Surrogate-model predictions for possibly hypothetical materials.

With ML-r²SCAN, we obtain for rhombohedral Ca6SrZrTl6O18 in R-3, rhombohedral (remark: without LO-TO splitting) a maximum zone-center phonon frequency (no LO-TO splitting) of 606 1/cm.
Calculations on Ca2NiO2F2 in I4/mmm with ML-PBEsol+U (remark: without LO-TO splitting) yield a maximum zone-center phonon frequency (no LO-TO splitting) of 568 1/cm.
Calculations on Na4Th2Si3O12 in R-3c with ML-r²SCAN (remark: without LO-TO splitting) yield a maximum zone-center phonon frequency (no LO-TO splitting) of 1059 1/cm.
With ML-r²SCAN, we obtain for AgRuF5 in C2/c (remark: without LO-TO splitting) a maximum zone-center phonon frequency (no LO-TO splitting) of 626 1/cm.
Calculations on monoclinic SnIn4S7 in Pc, monoclinic with ML-r2SCAN+rVV10 (remark: without LO-TO splitting) yield a maximum zone-center phonon frequency (no LO-TO splitting) of 363 1/cm.
Calculations on monoclinic ordered CdSe0.5S0.5 in Pm, monoclinic with ML-r2SCAN+rVV10 (remark: without LO-TO splitting) yield a maximum zone-center phonon frequency (no LO-TO splitting) of 274 1/cm.
With ML-r2SCAN+rVV10, we obtain for C12H15NO5S in Cc (remark: without LO-TO splitting) a maximum zone-center phonon frequency (no LO-TO splitting) of 3279 1/cm.
With ML-HSEsol, we obtain for AgNaICl in Cc (remark: without LO-TO splitting) a maximum zone-center phonon frequency (no LO-TO splitting) of 223 1/cm.
Calculations on tetragonal NaCs2SiGe2 in P4_2/mmc, tetragonal with ML-r²SCAN (remark: without LO-TO splitting) yield a maximum zone-center phonon frequency (no LO-TO splitting) of 393 1/cm.
Calculations on monoclinic ULi2Cs2Te4 in C2/m, monoclinic with ML-r²SCAN (remark: without LO-TO splitting) yield a maximum zone-center phonon frequency (no LO-TO splitting) of 320 1/cm.
With ML-r²SCAN, we obtain for monoclinic Ti3Bi2O9 in P2_1, monoclinic (remark: without LO-TO splitting) a maximum zone-center phonon frequency (no LO-TO splitting) of 858 1/cm.
With ML-r²SCAN, we obtain for tetragonal GaBP2 in I-42d, tetragonal (remark: without LO-TO splitting) a maximum zone-center phonon frequency (no LO-TO splitting) of 688 1/cm.
Calculations on triclinic Pt8Na28Rb3KO24 in P-1, triclinic with ML-r²SCAN (remark: without LO-TO splitting) yield a maximum zone-center phonon frequency (no LO-TO splitting) of 669 1/cm.
Calculations on tetragonal Zr2Ba3S7 in I4/mmm, tetragonal with ML-r2SCAN+rVV10 (remark: without LO-TO splitting) yield a maximum zone-center phonon frequency (no LO-TO splitting) of 386 1/cm.
Calculations on orthorhombic CoBiBa2O5 in Cmc2_1, orthorhombic with ML-r2SCAN+U (remark: without LO-TO splitting) yield a maximum zone-center phonon frequency (no LO-TO splitting) of 644 1/cm.
With ML-r2SCANh, we obtain for pyroxene-type GaBiO3 (remark: without LO-TO splitting) a maximum zone-center phonon frequency (no LO-TO splitting) of 762 1/cm.
Calculations on BaMnIn2Se6 in P21/c with ML-r2SCAN+U (remark: without LO-TO splitting) yield a maximum zone-center phonon frequency (no LO-TO splitting) of 255 1/cm.
Calculations on monoclinic Hg3CuO8F4 in C2, monoclinic with ML-r2SCAN+U (remark: without LO-TO splitting) yield a maximum zone-center phonon frequency (no LO-TO splitting) of 1425 1/cm.
Calculations on tetragonal SnLaGe2 in P4/mmm, tetragonal with ML-r²SCAN (remark: without LO-TO splitting) yield a maximum zone-center phonon frequency (no LO-TO splitting) of 170 1/cm.
With ML-r2SCAN+U+rVV10, we obtain for PO(SO4) in P4/n (remark: without LO-TO splitting) a maximum zone-center phonon frequency (no LO-TO splitting) of 1324 1/cm.
Calculations on monoclinic AgPdS2O8 in C2/m, monoclinic with ML-r²SCAN (remark: without LO-TO splitting) yield a maximum zone-center phonon frequency (no LO-TO splitting) of 1229 1/cm.
Calculations on cubic Ti3Ta in Pm-3m, cubic with ML-r²SCAN (remark: without LO-TO splitting) yield a maximum zone-center phonon frequency (no LO-TO splitting) of 234 1/cm.
Calculations on orthorhombic Fr3SbAs2Br12 in Pnma, orthorhombic with ML-r2SCAN+rVV10 (remark: without LO-TO splitting) yield a maximum zone-center phonon frequency (no LO-TO splitting) of 241 1/cm.
With ML-r2SCAN+U, we obtain for orthorhombic SnMgCaO4 in Imma, orthorhombic (remark: without LO-TO splitting) a maximum zone-center phonon frequency (no LO-TO splitting) of 650 1/cm.
With ML-r²SCAN, we obtain for BiMg2O2(SbO4) in Pnma (remark: without LO-TO splitting) a maximum zone-center phonon frequency (no LO-TO splitting) of 810 1/cm.
Calculations on cubic PdMg6O8 in Fm-3m, cubic with ML-r²SCAN (remark: without LO-TO splitting) yield a maximum zone-center phonon frequency (no LO-TO splitting) of 601 1/cm.
Calculations on monoclinic NiPbK2O4 in C2, monoclinic with ML-r2SCAN+U (remark: without LO-TO splitting) yield a maximum zone-center phonon frequency (no LO-TO splitting) of 554 1/cm.
Calculations on tetragonal Ti2MgBa2O7 in P-42_1m, tetragonal with ML-r²SCAN (remark: without LO-TO splitting) yield a maximum zone-center phonon frequency (no LO-TO splitting) of 839 1/cm.
Calculations on triclinic Bi2S9 in P-1, triclinic with ML-r2SCAN+rVV10 (remark: without LO-TO splitting) yield a maximum zone-center phonon frequency (no LO-TO splitting) of 515 1/cm.
Calculations on triclinic Ru4Sc6La17Sr3O45 in P1, triclinic with ML-r²SCAN (remark: without LO-TO splitting) yield a maximum zone-center phonon frequency (no LO-TO splitting) of 709 1/cm.
With ML-r²SCAN, we obtain for KC3H3O4N2·H2O in Pnnm (remark: without LO-TO splitting) a maximum zone-center phonon frequency (no LO-TO splitting) of 3532 1/cm.
With ML-r2SCAN+D4, we obtain for trigonal iodine(III) oxide (I2O3) in P3_221, trigonal (remark: without LO-TO splitting) a maximum zone-center phonon frequency (no LO-TO splitting) of 699 1/cm.